Estimates, from a fitted model

Columns: ML-estimated relative permittivity; ML-estimated Debye temperature [K]
Fe2Se3O8 is 9.5 275
AsInO4 (Cmcm) is 8.7 397
CoTeWO6 is 14.3 318
Y0.26Fe0.74N is 23.4 491
HoSn0.3Co0.7TaO6 is 20.6 411
Al2Ba3P4 is 16.1 278
BaCl2O2 is 8.4 203
TiTaPrS6 is 42.4 277
Mg2YAsO6 (R3) is 10.9 595
K0.03Tl2.97AsSe3 is 26.5 104
NiCl (F-43m) is 6.8 219
Sr2Ta2TeO10 is 18.2 375
NiCs4O3 is 10.4 140
Yb2Te2O7 is 15.4 324
Sn4NiLa2O12 is 16.5 457
LiKP2S6 is 8.3 220